# Estimates from a network trained on simulations for possibly hypothetical materials

YSe3 bilayer; ML-r²SCAN+rVV10 (remark: this method failed a lab check); W_sep: 0.372 J m-2
Mn2RhSi [F-43m]; ML-HSE06; predicted Eg: 0.00 eV